Machine-learning estimates, not calculations

Q: What does ML-estimated hybrid DFT (HSE06) give for a defect pair of a fluorine-on-carbon substitution and a chlorine-on-carbon substitution in 3C-SiC in F-43m, cubic (remark: shallow levels aren't counted)?
A: The (3+/2+) level relative to the valence band maximum is 1.23 eV.

Task: estimate the ML-hybrid DFT (HSE06) result for interstitial H next to interstitial Na in wurtzite ZnO in P63mc (remark: shallow levels aren't counted).
Answer: (2+/0) level relative to the valence band maximum 2.52 eV

Task: estimate the ML-estimated hybrid DFT (HSE06) result for a defect pair of a zinc-on-aluminum substitution and a tin-on-aluminum substitution in sapphire (Al2O3) (remark: shallow levels aren't counted).
Answer: (2+/1+) level relative to the valence band maximum 0.15 eV

Q: What does surrogate hybrid DFT (HSE06) give for a defect pair of interstitial oxygen and a lutetium-on-hafnium substitution in monoclinic HfO2 (remark: shallow levels aren't counted)?
A: The (2+/1+) level relative to the valence band maximum is 0.26 eV.

Task: estimate the ML-predicted hybrid DFT (HSE06) result for a defect pair of a rhenium-on-zinc substitution and a chlorine-on-tellurium substitution in zinc blende ZnTe (remark: shallow levels aren't counted).
Answer: (2+/1+) level relative to the valence band maximum 0.67 eV

Task: estimate the ML-hybrid DFT (HSE06) result for a defect pair of a scandium-on-gallium substitution and an iron-on-gallium substitution in monoclinic Ga2O3 (remark: shallow levels aren't counted).
Answer: (0/1−) level relative to the valence band maximum 3.74 eV

Q: What does surrogate hybrid DFT (HSE06) give for a defect pair of interstitial manganese and an arsenic substitutional in diamond cubic Si in Fd-3m, cubic (remark: shallow levels aren't counted)?
A: The (1+/0) level relative to the valence band maximum is 0.86 eV.

Q: What does ML-hybrid DFT (HSE06) give for a defect pair of interstitial cobalt and a sodium-on-lanthanum substitution in hexagonal La2O3 in P-3m1, trigonal (remark: shallow levels aren't counted)?
A: The (2+/1+) level relative to the valence band maximum is 0.49 eV.